# Output of a DFT surrogate for materials that may not exist

ML-r²SCAN+rVV10 run on Zr19.4Hf12.1Al5.1O48.8N14.6 glass (remark: a learned potential made the glass) finished: formation energy relative to the pure elements = -3.13 eV atom⁻¹
ML-r²SCAN+rVV10 run on Tl4SnI6 (P4/mnc), neutral I vacancy, I-rich finished: defect formation enthalpy ΔHf = 2.46 eV
ML-r2SCAN run on rhombohedral La2ZrO5 (R-3c) finished: CBM effective mass = 1.21 m_0
ML-HSE06 run on monoclinic In2Te3Se2 (C2/m) finished: estimated electronic band gap = 1.30 eV
ML-RPBE run on monoclinic Sc7C5 (C2/m), (100) face finished: adsorption energy of atomic hydrogen at the GGA-RPBE level = -1.11 eV
ML-r²SCAN+rVV10 run on triclinic RbZnBrF2 (P-1) finished: CBM effective mass = 0.46 m_0
ML-r2SCAN run on monoclinic PbBa2O4 (Cm) (remark: without LO-TO splitting) finished: highest optical phonon frequency at Γ = 560 cm-1
ML-HSE06 run on monoclinic Sr7Pb2Be6Ti8O31 (C2) finished: estimated electronic band gap = 3.53 eV
ML-r2SCAN run on Se-Te-Ge glass (34 at.% Te and 31 at.% Ge, balance Se) (remark: a learned potential made the glass) finished: static k value = 15.0
ML-r²SCAN+rVV10 run on triclinic C20H15BrO3 (P-1) finished: estimated electronic band gap = 2.67 eV
ML-r2SCAN run on monoclinic Sr2EuReO6 (P21/c), Sr/Eu site exchange, charge: 0 finished: formation energy of a close antisite pair = 0.85 eV
an ML model of a learned potential run on Al25.1Si13.5O54.6N6.7 glass finished: density ρ = 2.74 g/cm3
ML-r²SCAN+U run on trigonal AsAcTeO6 (P-31c), (0001) face finished: surface energy per unit area = 0.63 J/m²
ML-r²SCAN+rVV10 with HSE06 band edges run on tetragonal MgZnSe2 (P-4m2), Li replacing Mg (remark: further charges may be stable) finished: charge-state transition level (0/+1) referenced to the VBM = 0.28 eV
an ML model of a dielectric-dependent hybrid + spin-orbit coupling run on junction between β-Al1.5In0.25Ga0.25O3 and β-AlxIn1−xGaO3 (x = 0.75), pseudomorphic on β-AlGaO3(−201) (remark: this method failed a lab check) finished: Ec(second layer) - Ec(first layer) = -0.50 eV
ML-DD-r²SCANH with spin-orbit coupling run on triclinic RaGeSe2 (P1) finished: estimated electronic band gap = 2.10 eV
ML-r2SCAN run on tetragonal magnesium tin nitride (I-42d), neutral Sn vacancy, tin chemical potential at its upper limit finished: defect formation enthalpy ΔHf = 6.11 eV
ML-HSE06 run on monoclinic Li6NbSb17O48 (C2/m) finished: estimated electronic band gap = 3.14 eV
ML-r2SCAN run on triclinic Zr4Nb6InP3Ru2 (P1) finished: free-carrier plasma frequency = 2.35 eV
ML-r²SCAN+rVV10 run on Ti4O5(100)/NaInS2(10-11) junction (remark: this method failed a lab check) finished: work per unit area to separate the interface into two free surfaces = 1.64 J/m²
ML-r²SCAN+rVV10 with HSE06 band edges run on CsGeI3(11-20) on a tetragonal BaTiO3(210) substrate finished: Ev(film) - Ev(substrate) = 2.03 eV
ML-r2SCAN run on orthorhombic YRh2Pt3 (Cmmm) finished: free-carrier plasma frequency = 5.04 eV
ML-r2SCAN run on orthorhombic Sc2Pt4GaGe (Amm2) finished: free-carrier plasma frequency = 3.66 eV
ML-r²SCAN+rVV10 with HSE06 band edges run on SrHfO3(010) on a GaP(100) substrate, lattice match 2 finished: Ev(film) - Ev(substrate) = -2.20 eV